Neural-network predictions for possibly hypothetical materials (not simulated directly)

## LiCaH (space group P4/nmm), (111) surface
ML-r²SCAN results
work function: 2.70 eV

## TaMoN(001) [P4/nmm]/InNbO4(010) [P2/c]
ML-r²SCAN+rVV10 results
remark: this method failed a lab check
work of separation: 1.87 J/m²

## Si4Sn4Te3Se9 (space group No. 156)
ML-r²SCAN+rVV10 results
remark: without LO-TO splitting
highest zone-center phonon frequency: 515 cm⁻¹

## Y8Ge7MoTe20 (space group Cm)
ML-r²SCAN+rVV10 results
formation energy: -0.89 eV per atom

## amorphous Si96La4 oxynitride with 33% N
ML-r²SCAN with HSE06's shift results
remark: a learned potential made the glass; this method failed a lab check
estimated Tauc gap: 5.34 eV

## Ag4Ga (space group No. 43)
ML-r²SCAN results
estimated band gap: 0.00 eV

## Ba2PdF6 (space group Cmce)
ML-r²SCAN results
electronic permittivity: 2.50

## In2WO4 (space group No. 5)
ML-HSE06 results
electronic permittivity: 6.03

## interface of AlP0.125As0.875 with In0.0625Al0.0625Ga0.875As, (001) orientation, at the in-plane lattice constant of GaP0.5Sb0.5
ML-HSE06 + spin-orbit coupling results
remark: this method failed a lab check
electron barrier from the first layer into the second: -0.20 eV

## amorphous Si0.75Sc0.17Y0.08O1.318N0.372
ML-r²SCAN results
remark: a learned potential made the glass
estimated gap with tail states: 3.48 eV

## Ca5Au4Ga (space group P4/nbm)
ML-r²SCAN results
estimated band gap: 0.00 eV

## Rh3Pb2S2 (space group No. 156)
ML-r²SCAN results
resistivity at 300 K: 82 μΩ cm

## GeAs4W3Se13 (space group No. 155)
ML-r²SCAN results
hole mass: 1.61 m_e

## Ba3LaIn4 (space group No. 123)
ML-PBEsol results
estimated band gap: 0.00 eV

## Mo2NiP3 (space group No. 194)
ML-r²SCAN results
shear modulus: 122 GPa

## AgScO2(01-12) [R-3m]/ZrO2(101) [P4_2/nmc] heterostructure
ML-r²SCAN+rVV10 with HSE06 band edges results
valence offset (film less substrate): 1.44 eV

## Pnma Ni2Ge(100) on I-42m Cu2CdSnS4(001)
ML-r²SCAN+rVV10 results
remark: this method failed a lab check
work of separation: 1.59 J/m²

## Sc6InAl (space group P4/mmm), (001) surface
ML-r²SCAN results
work function: 3.52 eV

## Cu3Al13O26H10 (space group No. 166)
ML-HSE06 results
estimated band gap: 3.97 eV

## C10H14Cu2At2N4Se2 (space group No. 14), At vacancy (V_At)
ML-DD-RSH-CAM results
remark: further charges may be stable
transition level above valence band (0/-1): 3.63 eV

## amorphous Si0.65Sc0.19Ti0.16O1.316N0.393
ML-r²SCAN results
remark: a learned potential made the glass
estimated gap with tail states: 2.33 eV

## NaLa2TaPdO7 (space group No. 2), calculated at 300 K
ML-r²SCAN results
isotopically pure lattice thermal conductivity: 3.23 W/(m K)

## Sc2Mg14N3 (space group No. 164)
ML-r²SCAN results
formation energy: -0.52 eV per atom

## Ru(0001) in contact with TiSi-terminated Ti5Si3(0001)
ML-r²SCAN+rVV10 results
remark: this method failed a lab check
work of separation: 4.69 J/m²